Estimated by a model fitted to DFT

{"compound": "4H-SiC", "space_group": "P63mc", "system": "B on Si's site next to F on C's site", "method": "ML-estimated HSE06", "binding energy (positive if they attract) (Fermi level at the conduction band's bottom) [eV]": 1.25}
{"compound": "monoclinic HfO2", "system": "single Lu atom replacing Hf and the Be-on-Hf substitution side by side", "method": "ML-estimated HSE06", "neutral-state association energy [eV]": 1.33}